formula, symmetry, system, method, result
1L-α-In2Se3 (octahedral In down)/Ti (0001), -, -, ML-r2SCAN+rVV10, unrelaxed work of separation W_sep 6.54 J m⁻²
C15H17BrO3S(-121) surface, P-1, from the bulk band edges, ML-DFT-HSE06, valence band maximum below the vacuum level 6.26 eV